the DyPtGa3 (110) surface (I4mm, tetragonal) was studied in ML-DFT-r2SCAN, where its OH adsorption energy (r2SCAN) equals -1.44 eV.
amorphous Al22Ge20Sb5S53 was studied in an ML model of a learned potential, where its mass density ρm equals 2.97 g/cm^3.
C2Li2O4Pb (P212121, orthorhombic) was studied in ML-r²SCAN+rVV10, where its hole eff. mass equals 3.17 m_0.
Within ML-r²SCAN+rVV10, amorphous Ti57W43 oxide (remark: a learned potential made the glass) is found to have a material density of 4.89 g/cm^3.
the Hf6Al6N (0001) surface (R3, rhombohedral) was studied in ML-DFT-r2SCAN, where its surface energy σ equals 2.00 J/m².
Within ML-DFT-r2SCAN, Sr3In4Ge2 (C2/m, monoclinic) is found to have a plasma energy of 2.35 eV.
amorphous 33.6Ta2O5–22.7Y2O3–43.8SiO2 (mol%) was studied in ML-DFT-r2SCAN (remark: a learned potential made the glass), where its E_form equals -3.19 eV per atom.
LuAl7Ta16O48 (Fmmm) was studied in ML-DFT-HSE06, where its optical permittivity ε_opt equals 5.37.
Within ML-DFT-r2SCAN, Ca13Ga2Pd4Au12 (Immm) is found to have a ΔHf of -0.78 eV per atom.
C36H38N4O2 (C2, monoclinic) was studied in ML-DFT-r2SCAN, where its direction-averaged coefficient of linear thermal expansion (CLTE) at 300 K equals 22.2 ×10⁻⁶ K⁻¹.
Within ML-DFT-r2SCAN, HgMo4Te8 (Cmc21, orthorhombic) is found to have a shear modulus of elasticity of 17.5 GPa.
Ce3Sc3Zn2SnRu (P-3m1, trigonal) was studied in ML-DFT-r2SCAN, where its B0 equals 66 GPa.
YIr6Sb (P4/mmm, tetragonal) was studied in ML-DFT-r2SCAN, where its B0 equals 248 GPa.
A neutral O vacancy (V(O)) in Rb2W3O9(TeO3) (P31c, trigonal) (in the oxygen-rich limit) was studied in ML-DFT-r2SCAN, where its E_form equals 3.09 eV.
bismuth telluride (0001) (R-3m)/BaMg2Sb2(10-11) (P-3m1) was studied in ML-r²SCAN+rVV10 with HSE06 band edges, where its VBM of Bi2Te3 relative to BaMg2Sb2 equals -1.04 eV.
Within ML-DFT-r2SCAN, the Cd27SeS26 (211) surface (F-43m, cubic) is found to have an ionization potential of 5.84 eV.
Within ML-DFT-r2SCAN, the AuZn7 (111) surface (Fm-3m, cubic) is found to have a surface energy σ of 0.64 J/m².
Within ML-DFT-r2SCAN, MnIr5Al6 (Cmmm) is found to have a B0 of 234 GPa.
LiAs12HPt3S22 (P-3m1, trigonal) was studied in ML-DFT-r2SCAN, where its electron band mass equals 0.48 m_0.
Within ML-r²SCAN with HSE06 band edges, LaPd5 on Si(111) (remark: this method failed a lab check) is found to have an n-type Schottky barrier of 0.61 eV.
Within ML-DFT-r2SCAN, Sc2Ga2Fe22Si3Au3 (R3m) is found to have a ΔHf of -0.11 eV per atom.
the Au2Ge (001) surface (Pbcn, orthorhombic) was studied in ML-DFT-r2SCAN, where its work function Φ equals 4.75 eV.
amorphous 76.5SiO2–9.3Ta2O5–14.2TiO2 (mol%) was studied in ML-DFT-r2SCAN (remark: a learned potential made the glass), where its estimated band gap (tail states included) equals 3.74 eV.
ZnIn3As3Se (Pmn21, orthorhombic) was studied in ML-HSEsol, where its ΔHf equals -0.44 eV per atom.
HfZrAs (P-62m, hexagonal) was studied in ML-DFT-r2SCAN, where its B0 equals 143 GPa.
Zn2TeO5 (P21, monoclinic) was studied in ML-r²SCANh, where its total (electronic + ionic) dielectric constant equals 12.0.
Within ML-DFT-r2SCAN, the Ca2Zn3Ge (111) surface (Fmmm, orthorhombic) is found to have a work function Φ of 3.37 eV.
Within ML-DFT-r2SCAN, ordered Ca0.75Sr0.25Ga (P4/mmm, tetragonal) is found to have a plasma energy of 5.47 eV.
Within ML-DFT-r2SCAN, La6Zn5 (P-31c, trigonal) is found to have a shear modulus of elasticity of 20.5 GPa.
amorphous Si68Bi17Al15 oxide was studied in ML-r²SCAN+rVV10 (remark: a learned potential made the glass), where its Young's modulus equals 61 GPa.
Within ML-DFT-r2SCAN, amorphous Si90Al6La4 oxide (remark: a learned potential made the glass) is found to have a total dielectric constant (electronic + ionic) of 4.49.
PbHfO3/KNbO3 on SrHfO3(001) was studied in an ML model of a dielectric-dependent hybrid+SOC (remark: this method failed a lab check), where its VBM of PbHfO3 relative to KNbO3 equals 0.51 eV.